These calculated values have been blurred a little, so none is exact

| Crystal | System | Method | (+1/0) CTL above the VBM [eV] |
|---|---|---|---|
| Si | Se$_\text{Si}$-Al$_\text{Si}$ complex | approximate HSE06 | 0.85 |